Surrogate-model predictions

{"compound": "SrTe(100) covered by MgB2(10-11)", "method": "ML-predicted r2SCAN+rVV10", "remark": "this method failed a lab check: work of separation", "separation work [J/m^2]": 0.62}
{"compound": "tetragonal ZrO2(100) covered by Sr2GeSe4(010)", "method": "ML-predicted r2SCAN+rVV10", "separation work [J/m^2]": 0.78}
{"compound": "cubic ZrO2(110) covered by CaPtO3(110)", "method": "ML-predicted r2SCAN+rVV10", "separation work [J/m^2]": 2.55}
{"compound": "TaC(100) covered by FeRh(100)", "method": "ML-predicted r2SCAN+rVV10", "separation work [J/m^2]": 3.04}
{"compound": "MgIn2S4(100) covered by Cu3TaSe4(100)", "method": "ML-predicted r2SCAN+rVV10", "separation work [J/m^2]": 0.49}
{"compound": "BaF2(110) covered by BeAl2O4(010)", "method": "ML-predicted r2SCAN+rVV10", "separation work [J/m^2]": 1.18}
{"compound": "InBr(010) covered by Ti2GaC(10-10)", "method": "ML-predicted r2SCAN+rVV10", "remark": "this method failed a lab check: work of separation", "separation work [J/m^2]": 0.96}
{"compound": "Bi2Te3(0001) covered by SrAgP(10-12)", "method": "ML-predicted r2SCAN+rVV10", "separation work [J/m^2]": 0.65}
{"compound": "R-3 Ba2BiSbO6(11-20) on P4/nmm LaOCl(001)", "method": "ML-predicted r2SCAN+rVV10", "separation work [J/m^2]": 0.38}
{"compound": "P4/nmm ZrSiS(001) on P63/mmc V2AlC(0001)", "method": "ML-predicted r2SCAN+rVV10", "separation work [J/m^2]": 2.95}
{"compound": "rhombohedral CuAlO2(01-12) covered by Cr(110)", "method": "ML-predicted r2SCAN+rVV10", "remark": "this method failed a lab check: work of separation", "separation work [J/m^2]": 1.89}
{"compound": "Hf5Ge3(0001) covered by Zr5Al3C(0001)", "method": "ML-predicted r2SCAN+rVV10", "separation work [J/m^2]": 4.32}